# Values estimated by a neural network for known or invented materials (not first-principles results)

Formula  Symmetry  System  Theory  Remark  Result
Al2HgSiSn2Se2  C2  Al vacancy, in the growth that favours it most  ML-r2SCAN+rVV10 with HSE06 band edges  further charges may be stable  defect formation energy E^f for a mid-gap Fermi level 2.00 eV
cubic Cu(110) with a hexagonal TiB2(0001) overlayer, coincidence cell 2  -  -  ML-r2SCAN+rVV10  this method failed a lab check  work of separation W_sep 4.34 J m-2
rhombohedral Ga3CuGd  R-3m  -  ML-r2SCAN  -  heat of formation -0.49 eV/atom
Hf2Ni20Sn3O30  Pm  -  ML-r2SCAN  without LO-TO splitting  highest optical phonon frequency at Γ 678 cm⁻¹
NbPtSi in contact with AlP(001)  -  -  ML-r2SCAN  -  interface energy E_int 1.28 J m-2
interface of Al0.25Ga0.75As0.75Sb0.25 with Cd0.8125Mg0.1875S0.5625Se0.4375 on a (001) GaAs substrate  -  -  ML-HSE06 + spin-orbit coupling  this method failed a lab check  valence band offset ΔEv (positive if lower in Cd0.8125Mg0.1875S0.5625Se0.4375) 1.45 eV
rhombohedral Al2Zn3Te6  R3  -  ML-r2SCAN+rVV10  -  κL (avg., isotopically pure, 300 K, r2SCAN-BTE) 5.0 W m-1 K-1
Sr4As3  I-43d  (211) surface  ML-r2SCAN  -  r²SCAN ΔE_ads(H) -0.29 eV
trigonal Zn2Sr2O2SeS  P3m1  P replacing S (PS), at the defect's most favorable μ limit  ML-r2SCAN with HSE06 band edges  further charges may be stable  defect formation energy E^f for a mid-gap Fermi level 0.72 eV
amorphous Ni72Y28  -  -  ML-r2SCAN  a learned potential made the glass; the modulus is about 15% above a fully relaxed glass's  elastic modulus (E) 80 GPa
orthorhombic Cr5RbS8  Amm2  -  ML-r2SCAN  -  elastic shear modulus 36.5 GPa
interface of Al0.25Ga0.75As0.5625P0.1875Sb0.25 with Ge0.71875Si0.28125 on a (001) Si0.03Ge0.97 substrate  -  -  ML-HSE06 + spin-orbit coupling  this method failed a lab check  valence band offset ΔEv (positive if lower in Si0.28125Ge0.71875) -0.22 eV
monoclinic SrSi4P6  Pm  -  ML-r2SCAN  -  electronic contribution to the dielectric constant from r2SCAN 9.6
tetragonal Ti3Sm2Na2O10  I4/mmm  -  ML-HSE06  -  high-frequency relative permittivity 4.30
rhombohedral Hf2SbN  R3m  -  ML-r2SCAN  -  estimated electronic band gap 0.00 eV
(111) cubic Be3Pd surface  Pm-3m  -  ML-PBEsol  -  γ_surf 1.89 J m-2